Estimated by a model fitted to DFT

Q: What does ML-r²SCAN+rVV10 give for Zn(0001) on a V3S(100) substrate?
A: The W_sep is 2.33 J/m2.

Q: What does ML-r²SCAN+rVV10 give for P21/c LaTaO4(100) on P-43m Cu3TaS4(110)?
A: The W_sep is 0.91 J/m2.

Q: What does ML-r²SCAN+rVV10 give for Tc(0001) on a cubic C(100) substrate (remark: this method failed a lab check: work of separation)?
A: The W_sep is 5.37 J/m2.

Task: estimate the ML-r²SCAN+rVV10 result for NiSi2(110) on a Bi3Se4(0001) substrate.
Answer: W_sep 0.39 J/m2

Q: What does ML-r²SCAN+rVV10 give for CaMg2N2(0001) on a CaF2(111) substrate?
A: The W_sep is 0.44 J/m2.

Q: What does ML-r²SCAN+rVV10 give for I4/mcm Ta2B(001) on P42/ncm AuI(001) (remark: this method failed a lab check: work of separation)?
A: The W_sep is 1.44 J/m2.

Task: estimate the ML-r²SCAN+rVV10 result for P6/mmm HfB2(10-11) on P-3m1 Ta2C(01-11).
Answer: W_sep 4.05 J/m2

Q: What does ML-r²SCAN+rVV10 give for TiSb2(101) on a Ni(100) substrate?
A: The W_sep is 3.2 J/m2.

Task: estimate the ML-r²SCAN+rVV10 result for PbSe(110) on a SrSe(100) substrate.
Answer: W_sep 0.44 J/m2

Q: What does ML-r²SCAN+rVV10 give for Zr5Al3C(10-10) on a NiMnSb(110) substrate?
A: The W_sep is 2.75 J/m2.

Task: estimate the ML-r²SCAN+rVV10 result for Pm-3n Nb3Ge(110) on Pm-3m NiAl(110).
Answer: W_sep 3.8 J/m2

Q: What does ML-r²SCAN+rVV10 give for V3B2(100) on an YB2(11-20) substrate?
A: The W_sep is 5.27 J/m2.

Q: What does ML-r²SCAN+rVV10 give for Ir2Si(001) on a TiRe(110) substrate?
A: The W_sep is 5.09 J/m2.

Task: estimate the ML-r²SCAN+rVV10 result for PtCoO2(0001) on a Zr(10-11) substrate.
Answer: W_sep 7 J/m2

Q: What does ML-r²SCAN+rVV10 give for Ag(111) on a Ti5Si3(0001) substrate?
A: The W_sep is 2.38 J/m2.

Task: estimate the ML-r²SCAN+rVV10 result for IrO2(100) on a Ti2InN(10-10) substrate.
Answer: W_sep 3.94 J/m2

Task: estimate the ML-r²SCAN+rVV10 result for CoSi2(110) on a Pb(111) substrate.
Answer: W_sep 1.8 J/m2

Task: estimate the ML-r²SCAN+rVV10 result for MgBe2N2(0001) on a Ba5Ta4O15(0001) substrate.
Answer: W_sep 0.8 J/m2

Q: What does ML-r²SCAN+rVV10 give for Co(0001) on SrMoO4(001) (scheelite structure) (remark: this method failed a lab check: a work of adhesion's change between two substrates)?
A: The W_sep is 0.97 J/m2.

Q: What does ML-r²SCAN+rVV10 give for IrO2(100) on a K2O(111) substrate (remark: this method failed a lab check: work of separation)?
A: The W_sep is 1.08 J/m2.

Task: estimate the ML-r²SCAN+rVV10 result for HfRu(100) on a TaTe2(20-1) substrate.
Answer: W_sep 2.29 J/m2

Task: estimate the ML-r²SCAN+rVV10 result for Cr3C(001) on an AlGaN2(110) [wurtzite (10-10)] substrate (remark: this method failed a lab check: work of separation).
Answer: W_sep 3.95 J/m2

Q: What does ML-r²SCAN+rVV10 give for In(001) on a Ba2Nb5O9(001) substrate?
A: The W_sep is 0.92 J/m2.

Task: estimate the ML-r²SCAN+rVV10 result for R-3m KYS2(0001) on P63/mmc MoS2(0001).
Answer: W_sep 0.22 J/m2